Estimates for ideal, clean interfaces

At the ML-r²SCAN+rVV10 level, cubic C(111)/BaMg2As2(0001) shows a work of separation (WoS) of 1.9 J m-2.

At the ML-r²SCAN+rVV10 level, Pmmn RuB2(100) on Pm-3m TbHg(110) shows a work of separation (WoS) of 2.94 J m-2.

At the ML-r²SCAN+rVV10 level, ScSi(001)/HfRu(110) shows a work of separation (WoS) of 3.07 J m-2.

According to ML-r²SCAN+rVV10, P-6m2 MoC(10-11) on P-3m1 Ti2O(01-11) has a work of separation (WoS) of 3.62 J m-2.

According to ML-r²SCAN+rVV10, NbIr3(110)/BiOF(001) (remark: this method failed a lab check: work of separation) has a work of separation (WoS) of 1.36 J m-2.

According to ML-r²SCAN+rVV10, MgB2(10-10)/YVO4(100) (remark: this method failed a lab check: work of separation) has a work of separation (WoS) of 1.67 J m-2.

At the ML-r²SCAN+rVV10 level, I4/mmm Cs2HgO2(001) on I-4 Cu2ZnGeTe4(001) shows a work of separation (WoS) of 0.45 J m-2.

At the ML-r²SCAN+rVV10 level, VB(001)/Zr3Te(101) shows a work of separation (WoS) of 3.76 J m-2.

At the ML-r²SCAN+rVV10 level, the Ta2B(101)–Re(0001) interface (remark: this method has passed no lab check, and failed one on pairs that react) shows an interfacial cleavage energy of 5.08 J m-2.

At the ML-r²SCAN+rVV10 level, V3Sb(100)/NdBO3(101) (remark: this method failed a lab check: work of separation) shows a work of separation (WoS) of 1.64 J m-2.

According to ML-r²SCAN+rVV10, Co2MnSn(111)/Ra(100) has a work of separation (WoS) of 1.87 J m-2.

According to ML-r²SCAN+rVV10, MoB2(01-12)/Fe(100) has a work of separation (WoS) of 3.87 J m-2.

At the ML-r²SCAN+rVV10 level, TmIn3(110)/In(110) shows a work of separation (WoS) of 1.43 J m-2.

At the ML-r²SCAN+rVV10 level, WC(10-10)/BaMoO3(100) shows a work of separation (WoS) of 3.22 J m-2.

According to ML-r²SCAN+rVV10, PrScO3(001)/ZnSnP2(110) has a work of separation (WoS) of 1.25 J m-2.

At the ML-r²SCAN+rVV10 level, TiSi(001)/hexagonal Co(10-10) shows a work of separation (WoS) of 3.65 J m-2.

At the ML-r²SCAN+rVV10 level, Cr3C2(001)/YInO3(10-10) (remark: this method failed a lab check: work of separation) shows a work of separation (WoS) of 2.34 J m-2.

At the ML-r²SCAN+rVV10 level, Fm-3m Pt(111) on I4/mcm W5Si3(100) shows a work of separation (WoS) of 4.29 J m-2.

According to ML-r²SCAN+rVV10, Ba2CaWO6(110)/BaZrO3(100) has a work of separation (WoS) of 2.7 J m-2.

According to ML-r²SCAN+rVV10, YMg(100)/cubic LaAlO3(100) (remark: this method failed a lab check: work of separation) has a work of separation (WoS) of 3.19 J m-2.

At the ML-r²SCAN+rVV10 level, YCuO2(11-22)/PtGeSe(010) shows a work of separation (WoS) of 0.92 J m-2.

At the ML-r²SCAN+rVV10 level, Ag2BaSnS4(100)/CdBr2(0001) shows a work of separation (WoS) of 0.22 J m-2.

According to ML-r²SCAN+rVV10, CaZn2P2(0001)/KSmS2(0001) has a work of separation (WoS) of 0.3 J m-2.

According to ML-r²SCAN+rVV10, FePt(100)/WN(0001) has a work of separation (WoS) of 5.13 J m-2.